## monoclinic Ti₂S₃ in No. 12
ML-r2SCAN results
shear modulus: 59 GPa

## orthorhombic Ca₂CuIn in No. 38
ML-r2SCAN results
formation energy: -0.28 eV per atom

## monolayer h-BN on Ag(100)
ML-r2SCAN+rVV10 with HSE06 band edges results
remark: this method failed a lab check
electron barrier: 2.47 eV

## monoclinic Pb₉H₁₄FN₃O₃ in No. 4
ML-r2SCAN+rVV10 results
hole mass: 1.20 m_e